monoclinic Sc₂Si₂O₇ in C2/m by ML-r²SCAN (remark: without LO-TO splitting) → highest zone-center phonon 1132 cm-1
monoclinic Zn₃P₂S₈ in C2 by ML-r²SCAN (remark: without LO-TO splitting) → highest zone-center phonon 576 cm-1
monoclinic Rb₁₂NaLi₃P₈Au₈ in P2₁/c by ML-r²SCAN+rVV10 (remark: without LO-TO splitting) → highest zone-center phonon 414 cm-1
Tl2ZrTe4 in C2/m by ML-r²SCAN (remark: without LO-TO splitting) → highest zone-center phonon 189 cm-1
AgCaVO4 in P1 by ML-r²SCAN (remark: without LO-TO splitting) → highest zone-center phonon 871 cm-1
rhombohedral Hf₂ScNaO₆ in R3̄ by ML-PBE0 (remark: without LO-TO splitting) → highest zone-center phonon 702 cm-1
NaInSn17Hg2Po2 in Pna21 by ML-HSE06+D3 (remark: without LO-TO splitting) → highest zone-center phonon 185 cm-1
HfInAl in P-62c by ML-r²SCAN (remark: without LO-TO splitting) → highest zone-center phonon 336 cm-1
monoclinic SrCs₂GeO₄ in P2₁/c by ML-r²SCAN+U (remark: without LO-TO splitting) → highest zone-center phonon 753 cm-1
trigonal Ti₂Li₃CsF₁₂ in P312 by ML-r²SCAN (remark: without LO-TO splitting) → highest zone-center phonon 682 cm-1
monoclinic Ga₃AlMn₃YO₁₂ in P2₁/c by ML-r²SCAN+U (remark: without LO-TO splitting) → highest zone-center phonon 788 cm-1
hexagonal Ta₇PClF₁₂ in P6̄ by ML-r²SCAN (remark: without LO-TO splitting) → highest zone-center phonon 597 cm-1